ML-HSE06 on a learned potential's paths gives P migration by the interstitial mechanism in Zn3Si2Ag3P3O16 in I-4 (charge: 2, path: the easiest) an Em of 1.4 eV. ML-HSE06 on a learned potential's paths gives Ac interstitial migration in monoclinic Ac2Si2O7 in P21/c, monoclinic (ion charge: 3, path: the easiest) an Em of 1.7 eV. ML-r2SCAN on a learned potential's paths gives La diffusion via vacancies in orthorhombic La3TaO7 in C2221, orthorhombic (ion charge: 3, path: the easiest) an Em of 2.0 eV. ML-r2SCAN on a learned potential's paths gives Sb interstitial migration in rhombohedral NaSbS2 in R-3m, rhombohedral (ion charge: 1, path: the easiest) an Em of 0.5 eV. ML-HSE06 on a learned potential's paths gives Ti migration by the vacancy mechanism in Rb2TiO3 in Cmce (charge: 3, path: the easiest) an Em of 1.5 eV. ML-HSE06 on a learned potential's paths predicts that O diffusion via vacancies in triclinic MgNiP2O7 in P1, triclinic (ion charge: -2, path: the easiest) has an Em of 0.9 eV. ML-r2SCAN on a learned potential's paths gives Zn migration by the vacancy mechanism in ScTi2Zn4 in I4/mmm (path: the easiest) an Em of 0.5 eV. ML-HSE06 on a learned potential's paths gives Ba migration by the vacancy mechanism in Ba5(BO3)3F in Cm (charge: 2, path: the easiest) an Em of 0.9 eV. ML-HSE06 on a learned potential's paths gives Dy diffusion via vacancies in orthorhombic Dy3NbO7 in C2221, orthorhombic (ion charge: 3, path: the easiest) an Em of 2.3 eV. ML-HSE06 on a learned potential's paths gives O diffusion via vacancies in orthorhombic Ni2SnO4 in Imma, orthorhombic (ion charge: -2, path: the easiest) an Em of 1.1 eV. ML-r2SCAN on a learned potential's paths gives O interstitial migration in trigonal Sc6O in P-31c, trigonal (path: the easiest) an Em of 1.8 eV. ML-r2SCAN on a learned potential's paths gives Mg migration by the interstitial mechanism in Ca2MgS3 in Pnma (charge: 2, path: the easiest) an Em of 0.6 eV. ML-r2SCAN on a learned potential's paths gives Sr migration by the vacancy mechanism in SrWO4 in I41/a (charge: 3, path: the easiest) an Em of 1.9 eV. ML-r2SCAN on a learned potential's paths predicts that Ge interstitial migration in cubic TiPtGe in F-43m, cubic (path: the easiest) has an Em of 1.1 eV. ML-r2SCAN+rVV10 on a learned potential's paths predicts that O diffusion via vacancies in tetragonal GeO in P4/nmm, tetragonal (path: the easiest) has an Em of 1.0 eV. ML-HSE06 on a learned potential's paths gives Li interstitial migration in orthorhombic Li2GeS3 in Cmc21, orthorhombic (ion charge: 1, path: the easiest) an Em of 0.3 eV.